Estimates for ideal, clean interfaces

| Formula | Theory | Remark | W_sep [J m-2] |
|---|---|---|---|
| Pbam Y4C5(110) on R3m InSe(0001) | ML-r2SCAN+rVV10 | this method failed a lab check: work of separation | 0.89 |
| orthorhombic TiSi(001)/rhombohedral NaScO2(0001) interface | ML-r2SCAN+rVV10 | this method failed a lab check: work of separation | 0.55 |